The following values are all machine-learning estimates of the named functional's results, rather than calculations or measurements. Some random noise has been added.

Within the surrogate r2SCAN approximation, the segregation energy (final minus initial energy as the dopant leaves the semiconductor interior for the best interface site) for interstitial Cu at the buried interface of amorphous Al2Mg2O5-covered Si(001) (remark: an idealized interface; a learned potential made the glass) takes the value about -0.5 eV.
The work of separation (relaxed separated slabs minus the joined interface, per unit area, with the impurity on its preferred side) that surrogate r2SCAN+rVV10 assigns to Ta-ended 211 MAX-type Ta2AlC(0001) coated with Ag(001), with B at 12.3 atoms per nm² at the boundary (remark: this method has passed no lab check, and failed one on pairs that react) is 2.62 J/m2.
For the Bi(0001)/ZrO2(001) (baddeleyite structure) junction incorporating P at 13.0 atoms per nm² (remark: not checked against measurements), surrogate r2SCAN gives the relaxed work of separation as 0.0 J/m².
For the neutral-pair binding energy of a single Sb atom replacing Zr adjacent to the Ge_Zr substitutional defect in ZrO2, surrogate HSE06 yields 0.4 eV.
Entry for Na at an interstitial site where YRh2 (relaxed from COD 1537870) meets Si(001) (remark: an idealized interface): surrogate r2SCAN dopant segregation energy = -1.4 eV.
The surrogate HSE06 prediction for the defect-defect binding energy of a pair of adjacent defects in LaAlO3 (R-3c) comprising interstitial Al and an interstitial Ta atom (remark: all defects neutral) is 1.43 eV.
At the surrogate r2SCAN level, the work of separation for the Ir(111)/baddeleyite-type ZrO2(111) interface with S at 7.1 atoms per nm² (remark: not checked against measurements) is about 0.03 J/m2.
Going by surrogate r2SCAN, the interface segregation energy for the Os/Ge(001) heterointerface hosting substitutional Bi on the Ge site (remark: an idealized interface) should be -0.68 eV.
The table lists the surrogate r2SCAN dopant segregation energy (positive if the dopant prefers the semiconductor interior to every interface site) for interstitial N at the interface of Si(111) with an overlayer of VCoSi (remark: an idealized interface) as about -1.5 eV.
For reference, the surrogate HSE06 defect binding energy (pair and separate parts all uncharged, positive means bound) for an interstitial Fe atom in the first coordination shell of Fe at an interstitial site in SiGe is 0.7 eV.
The defect-pair binding energy for silicon with Sr on the Si sublattice sitting right next to the Mg_Si substitutional defect (remark: all defects neutral), according to surrogate HSE06, is 2.3 eV.
Note on Ti at an interstitial site at the interface that Si(111) forms with Zr2Si (relaxed from COD 2310931) (remark: an idealized interface): segregation energy per dopant atom with surrogate r2SCAN is about -1.7 eV.
With the surrogate r2SCAN functional, the work of separation (relaxed, with the impurity staying on whichever surface gives the lower energy) for Na(110) deposited over H at 12.1 atoms per nm² on TaN(001) (rock salt structure) (remark: not checked against measurements) works out to 1.66 J/m2.
In the surrogate HSE06 description of the nearest-neighbour configuration of the Na interstitial and one Br atom in place of a host Te atom in ZnTe, the defect binding energy (pair and separate parts all uncharged, positive means bound) is 0.8 eV.
Density functional theory with surrogate r2SCAN+rVV10 puts the relaxed work of adhesion for the TiN(001)/OsO2(110) (rutile structure) junction incorporating 7.5 S atoms per square nanometre (remark: this method has passed no lab check, and failed one on pairs that react) at 2.3 J/m2.
Density functional theory with surrogate r2SCAN puts the segregation energy (best interface site versus semiconductor bulk, negative values favour pile-up) for the Au interstitial at the junction of NiGe and Si(111) (remark: an idealized interface) at -1.68 eV.
The surrogate HSE06 value of the total association energy (energy released when the vacancy and all dopants come together, all species neutral) for a complex of one vacancy and two In and two Ga on adjoining lattice sites in Si is 6.32 eV.
